A fitted model's guesses (not simulated directly)

Bi1 H1 Mg1 Sr1 (P4/nmm), (001) surface, from the bulk band edges; ML-DFT (r2SCAN); ionization potential 3.25 eV